Crystal & Method & Remark & φBn [eV] \\
\hline
fcc Au(111)/monoclinic CaGa₄O₇(110) interface, fit 2 & ML-r2SCAN+rVV10 with HSE06 band edges & this method failed a lab check & 1.91 \\
CsCl-type LiTl(100)/rhombohedral RbNdSe₂(0001) interface & ML-r2SCAN+rVV10 with HSE06 band edges & this method failed a lab check; 4f levels left out & 2.24 \\
tetragonal CuAu(110)/γ-Sr₂GeSe₄(100) interface & ML-r2SCAN+rVV10 with HSE06 band edges & this method failed a lab check & 0.72 \\
body-centered tetragonal In(101)/tetragonal Ca₄Sb₂O(001) interface & ML-r2SCAN+rVV10 with HSE06 band edges & this method failed a lab check & 0.61 \\
A15 Nb₃Au(100)/rhombohedral Ga₂O₃(01-12) interface & ML-r2SCAN+rVV10 with HSE06 band edges & this method failed a lab check & 0.65 \\
P4/mcc NbTe4(100) on P-3m1 BaMg2P2(0001) & ML-r2SCAN+rVV10 with HSE06 band edges & this method failed a lab check & 1.41 \\
cubic NbO(110)/SiO₂(110) (I-42d) interface & ML-r2SCAN+rVV10 with HSE06 band edges & this method failed a lab check & 2.72 \\
R-3m MoB2(01-12) on Pbam PbZrO3(001) & ML-r2SCAN+rVV10 with HSE06 band edges & this method failed a lab check & 0.82 \\
Pm-3m ScRh3(100) on F-43m ZnTe(100) & ML-r2SCAN+rVV10 with HSE06 band edges & this method failed a lab check & 1.55 \\
cubic LaS(100)/cubic BaTe(100) interface & ML-r2SCAN+rVV10 with HSE06 band edges & this method failed a lab check & 0.01 \\
fcc Cu(111)/tetragonal CaMoO₄(112) interface & ML-r2SCAN+rVV10 with HSE06 band edges & this method failed a lab check & 0.65 \\
Fd-3m LaRu2(111) on Fm-3m KCl(100) & ML-r2SCAN+rVV10 with HSE06 band edges & this method failed a lab check & 1.13 \\